# Estimates from a network trained on simulations (not first-principles results)

Calculations on InBS3 [No. 9] with ML-DFT-HSE06 yield an estimated energy band gap of 2.79 eV.